Machine-learning estimates, not calculations

Sr (001) bonded to rock salt-structured ZrN (001) was studied in surrogate r2SCAN+rVV10 (remark: this method has passed no lab check, and failed one on pairs that react), where its interfacial work of separation equals 0.93 J m⁻².
Within surrogate r2SCAN+rVV10, Pm-3m LaZn(110) on Pnma Co2Si(100) is found to have an interfacial work of separation of 3.84 J m⁻².
Within surrogate r2SCAN+rVV10, P63/mmc Ti3Al(0001) on R-3 CaPdF6(01-12) (remark: this method failed a lab check: work of separation) is found to have an interfacial work of separation of 6.53 J m⁻².
P-31c Ti3O(10-10) on P-3m1 ThCu2P2(0001) was studied in surrogate r2SCAN+rVV10 (remark: this method failed a lab check: work of separation), where its interfacial work of separation equals 2.7 J m⁻².